# Approximate values from a learned model

ML-r2SCAN run on Cr4AlB6 MAB phase finished: ρ(300 K) = 36 μΩ cm
ML-r2SCAN run on Ta3Co2Sb2 (space group I4/mmm, no. 139) finished: ρ(300 K) = 56 μΩ cm
ML-PBEsol+SOC run on MoY2 (space group Immm, no. 71) finished: ρ(300 K) = 70 μΩ cm
ML-r2SCAN run on SrCa2Al (space group Fm-3m, no. 225) finished: ρ(300 K) = 47 μΩ cm
ML-r2SCAN run on Al5Cu2Si (space group Cmm2, no. 35) finished: ρ(300 K) = 9 μΩ cm
ML-PBEsol run on ScTi (space group P4/mmm, no. 123) finished: ρ(300 K) = 90 μΩ cm
ML-r2SCAN run on Zr4Ti6Ru2C3N (space group P4/mmm) finished: ρ(300 K) = 34 μΩ cm
ML-r2SCAN run on Y5Bi4Te (space group R-3m, no. 166) finished: ρ(300 K) = 33 μΩ cm